Surrogate-model predictions

Formula  Functional  Remark  Result
Ti$_{2}$Se(100) covered by Cu(100)  ML-predicted r2SCAN+rVV10  -  ideal work of separation (W$_{sep}$) 2.97 J m-2
Co$_{2}$MnSi(110) covered by TaSe$_{3}$(001)  ML-predicted r2SCAN+rVV10  -  ideal work of separation (W$_{sep}$) 1.38 J m-2
Ba$_{2}$ZnBi$_{2}$(110) covered by SrSn$_{2}$As$_{2}$(0001)  ML-predicted r2SCAN+rVV10  this method failed a lab check: work of separation  ideal work of separation (W$_{sep}$) 0.45 J m-2
tetragonal BaTiO$_{3}$(110) covered by MoO$_{3}$(100)  ML-predicted r2SCAN+rVV10  -  ideal work of separation (W$_{sep}$) 0.41 J m-2
I4/mcm SrS2(001) on I4/mmm Cs2HgO2(001)  ML-predicted r2SCAN+rVV10  -  ideal work of separation (W$_{sep}$) 0.28 J m-2
Fm-3m NiSi2(110) on Pm-3m TmIn3(110)  ML-predicted r2SCAN+rVV10  -  ideal work of separation (W$_{sep}$) 1.9 J m-2
cubic ZnS(110) covered by CuTe(001)  ML-predicted r2SCAN+rVV10  this method failed a lab check: work of separation  ideal work of separation (W$_{sep}$) 0.27 J m-2
Pm-3m BaMoO3(100) on P21/m ZrTe3(001)  ML-predicted r2SCAN+rVV10  -  ideal work of separation (W$_{sep}$) 1.16 J m-2
Ta$_{2}$C(01-11) covered by NbAu$_{2}$(11-20)  ML-predicted r2SCAN+rVV10  -  ideal work of separation (W$_{sep}$) 3.66 J m-2
VRh$_{3}$(111) covered by body-centered cubic W(110)  ML-predicted r2SCAN+rVV10  -  ideal work of separation (W$_{sep}$) 5.58 J m-2
NbAs(103) covered by YGe$_{3}$(001)  ML-predicted r2SCAN+rVV10  -  ideal work of separation (W$_{sep}$) 1.67 J m-2
Cs$_{2}$SnCl$_{6}$(111) covered by ThN(100)  ML-predicted r2SCAN+rVV10  this method failed a lab check: work of separation  ideal work of separation (W$_{sep}$) 1.94 J m-2
Cr$_{2}$AlC(0001) covered by YH$_{2}$(111)  ML-predicted r2SCAN+rVV10  -  ideal work of separation (W$_{sep}$) 2.61 J m-2
RbHoO$_{2}$(10-11) covered by monoclinic MoTe$_{2}$(001)  ML-predicted r2SCAN+rVV10  this method failed a lab check: work of separation  ideal work of separation (W$_{sep}$) 0.36 J m-2
Ca$_{3}$V$_{2}$O$_{8}$(11-2) covered by TaO$_{2}$(100)  ML-predicted r2SCAN+rVV10  this method failed a lab check: work of separation  ideal work of separation (W$_{sep}$) 1.16 J m-2
Ta$_{3}$N$_{5}$(001) covered by PdHg(101)  ML-predicted r2SCAN+rVV10  this method failed a lab check: work of separation  ideal work of separation (W$_{sep}$) 1.26 J m-2
FeGa$_{3}$(101) covered by Er(0001)  ML-predicted r2SCAN+rVV10  this method failed a lab check: work of separation  ideal work of separation (W$_{sep}$) 3.19 J m-2
La$_{2}$O$_{2}$S(0001) covered by CrB$_{4}$(001)  ML-predicted r2SCAN+rVV10  this method failed a lab check: work of separation  ideal work of separation (W$_{sep}$) 1.72 J m-2
Pm-3m Ba3SnO(100) on Pnma Ir2Si(100)  ML-predicted r2SCAN+rVV10  -  ideal work of separation (W$_{sep}$) 2.63 J m-2
CuAu(101) covered by VB$_{2}$(10-11)  ML-predicted r2SCAN+rVV10  -  ideal work of separation (W$_{sep}$) 2.48 J m-2
Fm-3m LaSe(100) on Pnma LaBO3(100)  ML-predicted r2SCAN+rVV10  this method failed a lab check: work of separation  ideal work of separation (W$_{sep}$) 1 J m-2
Ge(111) covered by Hf(0001)  ML-predicted r2SCAN+rVV10  this method failed a lab check: work of separation  ideal work of separation (W$_{sep}$) 3.07 J m-2
P63/mmc Dy(0001) on P63/mmc Ho(10-11)  ML-predicted r2SCAN+rVV10  -  ideal work of separation (W$_{sep}$) 2.13 J m-2
NiAl(110) on LiYF4(112) (scheelite structure)  ML-predicted r2SCAN+rVV10  this method failed a lab check: a work of adhesion's change between two substrates  separation work 0.48 J m-2